{"formula": "orthorhombic LuDySb6Se12", "sg": "Pbcn", "xc": "ML-HSE06", "remark": "4f levels left out", "estimated E_gap [eV]": 1.50}
{"formula": "triclinic Cs6OTe2", "sg": "P1", "xc": "ML-r2SCAN", "high-frequency dielectric constant ε∞": 3.84}
{"formula": "monoclinic Ga2Ir4La3", "sg": "C2/m", "xc": "ML-r2SCAN", "estimated E_gap [eV]": 0.00}
{"formula": "orthorhombic Al2CaTe4", "sg": "Ama2", "xc": "ML-r2SCAN", "effective mass of electrons [m0]": 0.35}
{"formula": "CdAlAsS", "sg": "R3m", "case": "Si on Al's site", "xc": "ML-DD-RSH-CAM", "remark": "further charges may be stable", "(+1/0) defect level above the top of the valence band [eV]": 2.39}
{"formula": "rhombohedral CuRhO2(11-20)/tetragonal AgInS2(103)", "xc": "ML-r2SCAN+rVV10 with HSE06 band edges", "valence-band edge of CuRhO2 above that of AgInS2 [eV]": -0.08}
{"formula": "a-Al19B10Fe60Si11", "xc": "ML-r2SCAN", "remark": "a learned potential made the glass", "formation energy E_f [eV/atom]": -0.07}
{"formula": "(010)-oriented orthorhombic W3HfScC5 surface", "sg": "Pmn21", "xc": "an ML model of the study of adsorption in HSE06+D4 (starting from r2SCAN's structures)", "H adsorption energy (HSE06+D4) [eV]": -1.02}